Surrogate-model predictions

ML-r2SCAN+rVV10 gives tetragonal WSi2(101)/hexagonal YCu5(10-10) a W_sep of 3.2 J/m².
ML-r2SCAN+rVV10 gives tetragonal V3B2(100)/cubic Ag(111) a W_sep of 2.8 J/m².
ML-r2SCAN+rVV10 gives Ta(110) on MoB(110) (α-MoB structure) (remark: this method has passed no lab check, and failed one on pairs that react) a W_sep of 4.7 J/m².
ML-r2SCAN+rVV10 predicts that rhombohedral Ni3Se2(01-12)/tetragonal AgGaSe2(103) (remark: this method failed a lab check: work of separation) has a W_sep of 0.9 J/m².
ML-r2SCAN+rVV10 gives Fm-3m Pd(111) on P42/mnm TaO2(110) a W_sep of 2.1 J/m².
ML-r2SCAN+rVV10 gives hexagonal Ti3Al(0001)/rhombohedral ZnGeO3(0001) (remark: this method failed a lab check: work of separation) a W_sep of 2.1 J/m².
ML-r2SCAN+rVV10 predicts that orthorhombic Co2Si(001)/cubic K2SnCl6(110) (remark: this method failed a lab check: work of separation) has a W_sep of 1 J/m².
ML-r2SCAN+rVV10 gives P63/mmc Ti2AlN(0001) on Cmc21 Rb2Se3(110) (remark: this method failed a lab check: work of separation) a W_sep of 2.3 J/m².
ML-r2SCAN+rVV10 gives Pnma Ni2Si(100) on Im-3m Na(110) a W_sep of 1.7 J/m².
ML-r2SCAN+rVV10 predicts that Pnma PtSi(100) on Pnma Sn2S3(001) (remark: this method failed a lab check: work of separation) has a W_sep of 0.9 J/m².
ML-r2SCAN+rVV10 predicts that tetragonal HfGeO4(001)/monoclinic ZnWO4(010) has a W_sep of 1.4 J/m².
ML-r2SCAN+rVV10 gives the CoAl(110)/CuAl2-structured Ni2B(112) interface (remark: this method has passed no lab check, and failed one on pairs that react) a W_sep of 4 J/m².